Estimated by a model fitted to DFT

Formula	Method	Remark	Work of separation [J/m2]
Cu(111) on SnO(001) (litharge structure)	ML-predicted r2SCAN+rVV10	this method failed a lab check: a work of adhesion's change between two substrates	1.31
Sn(110) on HfSiO₄(100)	ML-predicted r2SCAN+rVV10	this method failed a lab check: work of separation	0.58
P63mc ZnO(10-10) on R-3m B(01-12)	ML-predicted r2SCAN+rVV10	-	3.08
PtO₂(100) on SrHCl(001)	ML-predicted r2SCAN+rVV10	-	0.56
Hf₂Ge(211) on RbLuSe₂(0001)	ML-predicted r2SCAN+rVV10	this method failed a lab check: work of separation	0.34
orthorhombic BaTiO₃(100) on SiGe(110)	ML-predicted r2SCAN+rVV10	-	1.27
CuZn(110) on Al-ended Ti3AlC2(0001) (312 MAX structure)	ML-predicted r2SCAN+rVV10	this method has passed no lab check, and failed one on pairs that react	2.63
CaAg(010) on ScPd₃(110)	ML-predicted r2SCAN+rVV10	-	2.89
P63/mmc Hf2S(0001) on R-3m Sb(0001)	ML-predicted r2SCAN+rVV10	-	1.79
Pm-3m SmRh(110) on P-421m AgYTe2(001)	ML-predicted r2SCAN+rVV10	this method failed a lab check: work of separation	1.36
P31c Ge3N4(10-10) on Pnma LaLuO3(100)	ML-predicted r2SCAN+rVV10	-	2.26
NbRu(101) on Zr₅Te₄(100)	ML-predicted r2SCAN+rVV10	-	1.82
Mo₂C(010) on LuPd(110)	ML-predicted r2SCAN+rVV10	-	3.38
MgSiAs₂(110) on La₂O₂Te(102)	ML-predicted r2SCAN+rVV10	-	0.85
Fm-3m Pd(111) on Pm-3n Nb3Sn(111)	ML-predicted r2SCAN+rVV10	-	4.5
Ti₂GaN(0001) on Zr₂Ni(110)	ML-predicted r2SCAN+rVV10	-	3.97